Surrogate-model predictions for known or invented materials (not simulated directly):

## Ba3Ca4Mn3Sn3Te14S2 in P-1
ML-r²SCAN+rVV10 shifted to the HSE06 gap results
index of refraction along c at a wavelength of 589 nm: 3.46

## HgB4C2S3 in P2/c
an ML model of an independent-particle absorption spectrum (r²SCAN+rVV10, shifted to G0W0's gap) results
Abbe value: 11.6